Calculated results with some random noise added

approximate HSE06 gives a single O atom replacing N immediately neighbouring one P atom in place of a host Si atom in β-Si3N4 (remark: some electrons of O_N–P_Si(-4) may be the host's own; O_N–P_Si(-4) may not be converged; the host may rearrange around O_N(-1); some electrons of P_Si(-3) may be the host's own) a binding energy (positive if they attract) (O_N(-1) + P_Si(-3) → O_N–P_Si(-4)) of 1.61 eV.

approximate HSE06 predicts that H in an interstitial position paired with a vanadium atom occupying a Si lattice site in 4H-SiC has a binding energy of the complex (positive = bound) for n-type limit, E_F = E_c of 0.24 eV.

approximate HSE06 predicts that La on the Zr sublattice immediately neighbouring Ta on the Hf sublattice in HfZrO4 (Pc) (an ordered alloy) has a neutral-state association energy of 4.09 eV.

approximate HSE06 gives the H_i defect and the B_Ga substitutional defect on neighbouring sites in zinc-blende GaAs a neutral-state association energy of 1.05 eV.

approximate HSE06 gives a single Al atom replacing Si paired with the B_Si substitutional defect at nearest-neighbour distance in orthorhombic Si2N2O a binding energy for Al_Si(0) + B_Si(+1) → Al_Si–B_Si(+1) of 0.27 eV.

approximate HSE06 predicts that the nearest-neighbour configuration of one N atom in place of a host Si atom and Al on the Si sublattice in diamond cubic Si (Fd-3m) has a binding energy (positive if they attract) (Al_Si(-1) + N_Si(0) → Al_Si–N_Si(-1)) of 1.1 eV.

approximate HSE06 predicts that a S_O substitution next to W on the Hf site in monoclinic HfO2 (remark: some electrons of S_O–W_Hf(-3) may be the host's own; some electrons of W_Hf(-3) may be the host's own; a level of S_O–W_Hf may be missing) has a defect-pair binding energy for S_O(0) + W_Hf(-3) → S_O–W_Hf(-3) of 1.46 eV.

approximate HSE06 predicts that F on O's site next to a vacancy of O in monoclinic ZrO2 (P21/c) has a binding energy (positive if they attract) (F_O(0) + v_O(-1) → F_O–v_O(-1)) of 0.22 eV.

approximate HSE06 gives a Hf_Al substitution beside Hf at an Al site in rhombohedral LaAlO3 (R-3c) (remark: the host may rearrange around Hf_Al–Hf_Al(0)) a binding energy of the pair in charge state 0 of 0.6 eV.

approximate HSE06 predicts that a complex of a gallium atom occupying a silicon site and germanium substituting for silicon in α-quartz SiO2 has a neutral complex dissociation energy of 0.03 eV.

approximate HSE06 gives the In_Ge-S_Ge complex in germanium a binding energy with pair and constituents neutral of 1.6 eV.

approximate HSE06 predicts that the nearest-neighbour pair of one Y atom in place of a host Hf atom and substitutional B on the Si site in hafnon (HfSiO4) has an energy released by the reaction B_Si(+1) + Y_Hf(-1) → B_Si–Y_Hf(0) of 0.97 eV.

approximate HSE06 gives a single Si atom replacing B as a nearest neighbour of one As atom in place of a host B atom in zinc-blende BAs a charge-neutral pair binding energy of -0.03 eV.

approximate HSE06 predicts that Be on the Al sublattice paired with Be occupying one Al site at nearest-neighbour distance in zinc-blende AlAs (F-43m) has a binding energy (positive if they attract) (Be_Al(-1) + Be_Al(-1) + 2 h⁺ → Be_Al–Be_Al(0)) of 0.01 eV.

approximate HSE06 gives one O atom in an interstitial position in the first coordination shell of a vacant Si site in SiGe, ordered as zinc blende (the real alloy is random) (remark: v_Si–O_i(0) can rearrange into a lower defect) a binding energy, neutral complex from neutral partners of 1.34 eV.

approximate HSE06 predicts that the first-neighbour pair formed by the B_Ga substitutional defect and the Mg-on-Ga substitution in wurtzite GaN has a binding energy, neutral complex from neutral partners of 0.16 eV.